Surrogate-model predictions for real and hypothetical materials (not calculations).

## Ag₂ZnSiSeS₃ (space group P-31m, trigonal)
ML-r2SCAN results
mean lattice thermal conductivity with one isotope of each element at 300 K by the Boltzmann equation in r2SCAN: 0.67 W/(m K)

## ordered CuIn₀.₅Al₀.₅Te₂ (space group I-42m, tetragonal), vacancy-mediated Cu self-diffusion, ion charge: 1, path: the easiest
ML-r2SCAN+rVV10 on a learned potential's paths results
migration barrier: 0.91 eV

## olivine-type calcium thiosilicate, Al on the Si site
an ML model of the study of a defect (r2SCAN, against HSE06's band edges, with one trapped carrier's self-interaction removed) results
remark: further charges may be stable
defect's formation energy in mid-gap, under the growth that favours it: -0.08 eV

## MoZr on an amorphous SiO₂ substrate
ML-r2SCAN results
remark: a learned potential made the glass
unrelaxed work of separation: 2.63 J/m²

## 1L-Sb₂Te₃ supported on WSi₂ (110)
ML-r2SCAN+rVV10 results
unrelaxed work of separation: 1.38 J/m²

## (103) Ti₄RhIr surface (space group P4/mmm, tetragonal)
ML-r2SCAN results
adsorption energy of CH3 by r2SCAN: -0.47 eV

## (111) ZrMnSi surface (space group P4/nmm, tetragonal)
ML-r2SCAN results
surface energy: 1.98 J/m2

## (110) Ba₃GeO surface (space group C2, monoclinic)
ML-r2SCAN+rVV10 results
ionization potential: 2.03 eV

## EuY₂Al₃CuO₁₀ (space group Pbcn, orthorhombic), T/K = 300
ML-r2SCAN results
isotopically pure lattice thermal conductivity: 4.3 W/(m K)

## SrCa₂GeS₄ (space group Pm, monoclinic)
ML-r2SCAN results
electronic permittivity: 6.08

## junction between Al₀.₄₃₇₅Ga₀.₅₆₂₅As₀.₅₆₂₅P₀.₄₃₇₅ and Al₀.₉₃₇₅Ga₀.₀₆₂₅As, coherently strained to (110)-oriented Al₀.₄₃₇₅Ga₀.₅₆₂₅As₀.₅₆₂₅Sb₀.₄₃₇₅
ML-HSE06+SOC results
remark: this method failed a lab check
electron barrier from the first layer into the second: 0.22 eV

## (10-11) Mg₃Cr₂Ga₃ surface (space group P6₃/mcm, hexagonal)
ML-r2SCAN results
work function: 3.83 eV

## junction between YInO₃ and KTa₀.₇₅Sb₀.₂₅O₃, coherently strained to (001)-oriented PbHfO₃
an ML model of a dielectric-dependent hybrid+SOC results
remark: this method failed a lab check
hole barrier from the first layer into the second: 0.17 eV

## MgInAlSe₄ (space group I-4, tetragonal)
ML-r2SCAN and r2SCAN+rVV10 results
static dielectric constant: 8.3

## amorphous Se-Sb-Ge (14 at.% Sb and 7 at.% Ge, balance Se)
ML-r2SCAN with HSE06's shift results
remark: a learned potential made the glass; this method failed a lab check
estimated Tauc gap: 1.40 eV

## Sr3Ca3Te2Se4O21 (space group Ama2)
ML-HSE06 results
electronic permittivity: 3.02